Machine-learning estimates, not calculations

Within ML-estimated r2SCAN meta-GGA, the Hf–vacancy pair moving on the Si sublattice in SiC (silicon carbide) in F-43m (3C, charge state -1) is found to have a migration barrier of 3.85 eV.